Estimates for ideal, clean interfaces

[estimated r2SCAN+rVV10] GdNbO4(22-1) covered by Ag(111) (remark: this method failed a lab check: work of separation): W_sep = 0.8 J/m2
[estimated r2SCAN+rVV10] ZrSi2(010) covered by ZrTe(10-10): W_sep = 2.05 J/m2
[estimated r2SCAN+rVV10] Pnnm PtGe2(010) on Fd-3m SrPd2(110): W_sep = 2.33 J/m2
[estimated r2SCAN+rVV10] HoHg(110) covered by Tm(10-10): W_sep = 2.28 J/m2
[estimated r2SCAN+rVV10] CaMg2Sb2(0001) covered by Mg(0001) (remark: this method failed a lab check: work of separation): W_sep = 0.7 J/m2
[estimated r2SCAN+rVV10] Ce(111) on B-terminated MgB2(10−14) (remark: this method has passed no lab check, and failed one on pairs that react): W_sep = 2.7 J/m2
[estimated r2SCAN+rVV10] CaTiO3(001) covered by ZrMo2(110) (remark: this method failed a lab check: work of separation): W_sep = 2.59 J/m2
[estimated r2SCAN+rVV10] LaNbO4(110) covered by BiTaO4(110): W_sep = 1.27 J/m2